These calculated values have been blurred a little, so none is exact.

For 1L-Mo$_{x}$W$_{1-x}$Se$_{2}$ (x = 0.75)/1L-ZrNBr, the electron barrier from the lower sheet into the upper at the approximate r2SCAN+rVV10 with HSE06 band edges level of theory is 0.78 eV.
Approximate r2SCAN+rVV10 with HSE06 band edges predicts the electron barrier from the lower sheet into the upper for 1L-PtTeSe/1L-WTeSe to be -0.4 eV.
Turning to 1L-ZrNI/1L-BiTeI, the approximate r2SCAN+rVV10 with HSE06 band edges electron barrier from the lower sheet into the upper amounts to about 0.43 eV.
For the electron barrier from the lower sheet into the upper of 1L-Mo$_{x}$W$_{1-x}$S$_{2}$ (x = 0.25)/1L-ZrSeS, approximate r2SCAN+rVV10 with HSE06 band edges yields 0.79 eV.
With the approximate r2SCAN+rVV10 with HSE06 band edges functional, the electron barrier from the lower sheet into the upper for Sb2Te3 on Mo0.5W0.5Se2 works out to about -0.92 eV.
Evaluating the electron barrier from the lower sheet into the upper for PtS2 on PbI2 with approximate r2SCAN+rVV10 with HSE06 band edges gives 0.29 eV.
The electron barrier from the lower sheet into the upper for 1L-PtSeS/1L-Mo$_{x}$W$_{1-x}$Te$_{2}$ (x = 0.25), according to approximate r2SCAN+rVV10 with HSE06 band edges, is about -0.76 eV.
Approximate r2SCAN+rVV10 with HSE06 band edges | 1L-WSSe/1L-MoO$_{3}$ (remark: unreliable, as it has next to no gap) | electron barrier from the lower sheet into the upper | about 1.5 eV
For a system consisting of 1L-ZnPS$_{3}$/1L-SnSb$_{2}$Te$_{4}$, the approximate r2SCAN+rVV10 with HSE06 band edges electron barrier from the lower sheet into the upper is 1.4 eV.
